# Output of a DFT surrogate for known or invented materials

compound & symmetry & case & functional & result \\
\hline
Rb2CsAg9Au6 & #65 & - & ML-DFT (r2SCAN) & bulk resistivity at room temperature 15 μΩ·cm \\
Hf24ZrGe7O64 & #111 & neutral missing O atom, O-rich & ML-DFT (r2SCAN) & formation energy 4.0 eV \\